ML estimates (not calculations)

With ML-PBEsol, we obtain for Sc3CoIrRh in P-3m1 an estimated band gap of 0.0 eV.

Calculations on K2SnF6 (potassium tin fluoride) in Fm-3m with ML-r²SCAN yield a total (electronic + ionic) dielectric constant of 5.7.

With ML-r2SCAN with HSE06 band edges, we obtain for the MoIr3/In2AsP(001) contact (remark: this method failed a lab check) an Ec − EF at the interface of 0.0 eV.

With ML-r2SCAN+rVV10, we obtain for SiTeS glass (atomic ratio Si:Te:S = 31:53:16) (remark: a learned potential made the glass) a Young's modulus E of 15 GPa.

Calculations on C5H6ClN3O3 in P21/c with ML-r2SCAN+rVV10 yield an estimated band gap of 3.0 eV.

Calculations on Si28.8B5.6Y1.9Al1.1O47N15.7 glass with ML-r2SCAN+rVV10 (remark: a learned potential made the glass) yield a mass density ρm of 2.6 g/cm3.

Calculations on ordered RuAs0.5P1.5 in Pm with ML-HSE06 yield an optical dielectric constant of 16.

Calculations on a neutral Na vacancy in Cs4NaLiFe2F12 in C2/m (Na-rich) with ML-r2SCAN+U yield an energy of formation of 6.4 eV.

With ML-HSE06, we obtain for a zirconium substitutional on copper (ZrCu) in CuSr2O2Br in R-3m (remark: further charges may be stable) a transition level ε(−/0) measured from the VBM of 3.6 eV.

With ML-HSEsol, we obtain for Al7In8Ag16PrSe32 in P-4 (remark: 4f levels left out) an estimated band gap of 1.6 eV.

With ML-r2SCAN+rVV10 with HSE06 band edges, we obtain for Fddd RuAl2(001) on Pm-3m BaSnO3(100) a valence band offset (film relative to the substrate) of 3.4 eV.

Calculations on a-SiO2/a-HfO2 (oxide layer: 75% Ti + 25% Yb) with ML-r²SCAN (remark: a learned potential made the glass; this method failed a lab check; the HfO2 is largely crystalline) yield a threshold voltage shift ΔVth of -0.07 V.